ML-r2SCAN predicts that the HfO$_2$–Ti$_3$Si interface (remark: a learned potential made the glass; this method failed a lab check) has an effective workfunction Φ$_{eff}$ of 3.6 eV. ML-r2SCAN gives one magnesium and one mercury atom with their lattice sites swapped in Mg$_4$Hg$_3$In (Pmmm) (charge: 0) an antisite pair formation energy (nearby sites) of 0.2 eV. ML-r2SCAN+rVV10 with HSE06 band edges predicts that the 1L-GeS/Cu(111) interface (remark: this method failed a lab check) has an n-type barrier height of 1.0 eV. ML-HSE06 predicts that amorphous As65Ta35 oxynitride with 19% N (remark: a learned potential made the glass) has an estimated E$_g$ including tail states of 3.4 eV. ML-r2SCAN predicts that a dilute solid solution of bismuth in manganese (I-43m) has a solution energy relative to the elemental solute of 0.7 eV. ML-r2SCAN+rVV10 gives amorphous Sn31Zn30In28Mg11 oxide (remark: a learned potential made the glass) a gravimetric density of 6.2 g/cc. ML-HSE06 predicts that ordered Mg$_{0.8}$Cd$_{0.2}$Se (I4/m) has an estimated band-gap energy of 1.7 eV. ML-HSEsol predicts that AgHg$_2$V$_3$O$_{10}$ (P3m1) has an estimated band-gap energy of 2.7 eV. ML-RPBE gives the (11-23) surface of Sc2S3 (R-3) a RPBE-calculated sulfur adsorption energy ΔE_S* of 0.3 eV. ML-r2SCAN predicts that magnesium metasilicate (P-1) (remark: without LO-TO splitting) has a top zone-centre optical mode of 1099 cm^-1. ML-r2SCAN+rVV10 with HSE06 band edges gives face-centered cubic Ag(100)/SiC(100) (F-43m) (remark: this method failed a lab check) an n-type barrier height of 0.6 eV. ML-HSE06 gives interstitial H in Zn3Mo2O9 (P21/m) (remark: further charges may be stable) an acceptor level (0/−) above E$_v$ of 4.1 eV. ML-r2SCAN gives the ThHf$_3$O$_8$(11-2) surface (P-1) an E$_{vac}$ − E$_{VBM}$ of 6.6 eV. ML-HSE06 + spin-orbit coupling predicts that the AlAs/GaP interface, strained to GaAs (110) (remark: this method failed a lab check) has a ΔE$_v$ (AlAs relative to GaP) of -0.2 eV. ML-r2SCAN+rVV10 predicts that SrAuSb (F-43m) has an estimated band-gap energy of 0.0 eV. ML-HSE06 on a learned potential's paths gives V migration by the vacancy mechanism in TlFeVSe3 (P21/m) (charge: 1, path: the easiest) an activation energy for migration of 1.2 eV. ML-r2SCAN predicts that Cu$_4$Be (P4/mmm) has a plasma energy of 8.5 eV. ML-r2SCAN+rVV10 with HSE06 band edges predicts that ruthenium on the molybdenum site in molybdenum ditelluride (P6$_3$/mmc) (remark: further charges may be stable) has an acceptor level (0/−) above E$_v$ of 0.8 eV. ML-r2SCAN gives amorphous Ta68Zr19Al13 oxide (remark: a learned potential made the glass) a low-frequency dielectric constant of 18. ML-r2SCAN+rVV10 with HSE06 band edges gives the rhombohedral MgB$_9$N(0001)/monoclinic SrAl$_4$O$_7$(100) heterojunction a ΔE$_v$ (MgB$_9$N relative to SrAl$_4$O$_7$) of 3.0 eV. ML-r2SCAN+rVV10 predicts that U$_2$H$_2$Br$_3$I (P3m1) has an effective mass (holes) of 20 m_0. ML-HSE06 gives Tl$_2$AgPdF$_6$ (I4/m) an estimated band-gap energy of 1.1 eV. ML-r2SCAN+rVV10 predicts that Zn(0001) bonded to SnO2-terminated BaSnO$_3$(001) (cubic perovskite structure) (remark: this method failed a lab check) has a separation work of 1.1 J/m². ML-r2SCAN gives VRh5Al4 (P4/mmm) a bulk modulus of 216 GPa. ML-r2SCAN+rVV10 predicts that the (011) surface of K2MgS2 (Ibam) has an E$_{surf}$ of 0.4 J/m². ML-r2SCAN gives amorphous Y47Mg40Zn13 oxide (remark: a learned potential made the glass) a low-frequency dielectric constant of 15. ML-r2SCAN gives the (21-30) surface of Hf2N2Se (P63/mmc) (from the bulk band edges) an E$_{vac}$ − E$_{VBM}$ of 4.7 eV. ML-HSE06 predicts that Hf$_3$Si$_9$W$_4$N$_{24}$ (I4/mmm) has an estimated band-gap energy of 1.4 eV. ML-r2SCAN+U gives Li2Ni2Mo3O12 (Pnma) (at 300 K) a monoisotopic lattice thermal conductivity of 2.0 W/mK. ML-r2SCAN predicts that ZnTaO4 (P-1) has a bulk modulus of 142 GPa. ML-r2SCAN predicts that the Ba$_4$PtO$_6$(110) surface (Ima2) has an E$_{vac}$ − E$_{VBM}$ of 2.4 eV. ML-r2SCAN+rVV10 predicts that tetragonal SrO$_2$(001) on rhombohedral Al$_2$O$_3$(0001) (remark: this method failed a lab check) has an ideal work of separation (W$_{sep}$) of 1.1 J/m².